Estimates for ideal, clean interfaces

* rhombohedral Ti2O3(0001) on an orthorhombic Si2N2O(010) substrate: ML-estimated r2SCAN+rVV10 (remark: this method failed a lab check: work of separation) work of separation 2.9 J/m²
* tetragonal HgCdTe2(001) [zincblende (100)] on a monoclinic TaON(11-1) substrate: ML-estimated r2SCAN+rVV10 work of separation 0.4 J/m²
* Pb(001) on ScN(001) (rock salt structure): ML-estimated r2SCAN+rVV10 (remark: this method failed its lab check) work of separation 0.6 J/m²
* Cmcm ZrSi2(010) on C2/m Ni3Sn4(001): ML-estimated r2SCAN+rVV10 work of separation 2.5 J/m²
* I41/amd ThCl4(001) on I4/mmm Ba2SnO4(001): ML-estimated r2SCAN+rVV10 work of separation 0.8 J/m²
* P63mc MoN(10-10) on P-6m2 LiPd(10-10): ML-estimated r2SCAN+rVV10 work of separation 2.8 J/m²
* tetragonal TaO2(100) on an antifluorite Rh2P(110) substrate: ML-estimated r2SCAN+rVV10 work of separation 1 J/m²
* cubic TbHg(111) on a rhombohedral Ga2O3(0001) substrate: ML-estimated r2SCAN+rVV10 (remark: this method failed a lab check: work of separation) work of separation 3.4 J/m²
* Fm-3m GeTe(100) on P4/nmm LaOCl(001): ML-estimated r2SCAN+rVV10 work of separation 0.4 J/m²
* cubic KCl(100) on a monoclinic Ga2S3(010) substrate: ML-estimated r2SCAN+rVV10 work of separation 0.2 J/m²
* Pmmn Ag3Sn(001) on Pm-3m TiRe(100): ML-estimated r2SCAN+rVV10 work of separation 3.6 J/m²
* pyrite-type PdSb2(110) on an α-W(100) substrate: ML-estimated r2SCAN+rVV10 work of separation 3.9 J/m²
* P63/mmc LiO(0001) on 4H SiC(0001)A: ML-estimated r2SCAN+rVV10 work of separation 4.6 J/m²
* Pt(111) on VC(001) (rock salt structure): ML-estimated r2SCAN+rVV10 (remark: this method has passed no lab check, and failed one on pairs that react) work of separation 3.1 J/m²
* Pm-3m ScAl3(100) on Fm-3m ScAs(100): ML-estimated r2SCAN+rVV10 work of separation 1.4 J/m²
* P63/mmc Hf(0001) on F-43m GaP(110): ML-estimated r2SCAN+rVV10 (remark: this method failed a lab check: work of separation) work of separation 2.8 J/m²